{"compound": "Al1 H1 S2", "space_group": "Pca2_1, No. 29", "method": "ML-DFT-HSE06", "estimated band gap [eV]": 4.13}
{"compound": "CeCaAsO", "space_group": "P4/nmm", "method": "ML-DFT-HSE06", "estimated band gap [eV]": 1.20}
{"compound": "Br4 Hg1 I3 Ta3", "space_group": "P3m1, No. 156", "method": "ML-DD-r2SCANH with spin-orbit coupling", "estimated band gap [eV]": 1.63}
{"compound": "Ag1 As2 In3 S2", "space_group": "P-3, No. 147", "method": "ML-DD-RSH-CAM with spin-orbit coupling", "estimated band gap [eV]": 0.79}
{"compound": "Gd2 Li1 S3", "space_group": "C2/m, No. 12", "method": "ML-DFT-HSE06", "estimated band gap [eV]": 0.00}
{"compound": "Gd3Ga5O12", "space_group": "P-3m1", "method": "ML-DFT-HSE06", "estimated band gap [eV]": 4.73}
{"compound": "Co4 Mg1 Ni1 O12 Sb2", "space_group": "P1, No. 1", "method": "ML-DFT-HSE06", "estimated band gap [eV]": 2.59}
{"compound": "La3Mg3Ga5TeS12", "space_group": "Pmna", "method": "ML-DD-r2SCANH with spin-orbit coupling", "estimated band gap [eV]": 2.39}
{"compound": "Al6 Ga4 O24 Rh3 Sc3", "space_group": "P31m, No. 157", "method": "ML-DFT-HSE06", "estimated band gap [eV]": 3.86}
{"compound": "K1 O12 Rb1 Sn1 Te3", "space_group": "P-3m1, No. 164", "method": "ML-DFT-HSE06", "estimated band gap [eV]": 3.12}
{"compound": "Ca1 Cu1 S2 Te1 Y1", "space_group": "Cmcm, No. 63", "method": "ML-DFT-HSE06", "estimated band gap [eV]": 1.38}
{"compound": "ZrMn12", "space_group": "C2", "method": "ML-DFT-HSE06", "estimated band gap [eV]": 0.00}